Estimated by a model fitted to DFT

formula; space group; system; method; remark; result
GaN; -; Mg_Ga-Co_i complex; estimated HSE06; shallow levels aren't counted; transition level ε(+1/+2) measured down from the CBM 2.77 eV
2H-MoS2; -; Lu_Mo-F_i complex; ML-predicted HSE06; shallow levels aren't counted; transition level ε(−2/−1) measured down from the CBM 1.1 eV
AlN; -; S_N-Y_Al complex; estimated HSE06; shallow levels aren't counted; transition level ε(−1/0) measured down from the CBM 0 eV
beta-Si3N4; -; C_Si-Li_Si complex; ML-predicted HSE06; shallow levels aren't counted; transition level ε(−1/0) measured down from the CBM 4.42 eV
MgO; -; Sn_Mg-Mn_i complex; surrogate HSE06; shallow levels aren't counted; transition level ε(+2/+3) measured down from the CBM 3.05 eV
bixbyite Y2O3; -; P_Y-Zr_Y complex; ML-predicted HSE06; shallow levels aren't counted; transition level ε(−1/+1) measured down from the CBM 1.22 eV
bixbyite In2O3; Ia-3; Sc_In-Si_In complex; estimated HSE06; shallow levels aren't counted; transition level ε(+1/+2) measured down from the CBM 2.08 eV
Si; -; Au_Si-W_Si complex; ML-predicted HSE06; shallow levels aren't counted; transition level ε(−1/0) measured down from the CBM 0.14 eV
monoclinic HfO2; -; Cd_Hf-Na_Hf complex; estimated HSE06; shallow levels aren't counted; transition level ε(0/+1) measured down from the CBM 5.09 eV
sapphire (Al2O3); -; F_O-C_i complex; ML-estimated HSE06; shallow levels aren't counted; transition level ε(+3/+5) measured down from the CBM 6.49 eV
monoclinic ZrO2; P2_1/c; Cl_O-Nb_Zr complex; ML-HSE06; shallow levels aren't counted; transition level ε(−1/0) measured down from the CBM 0.28 eV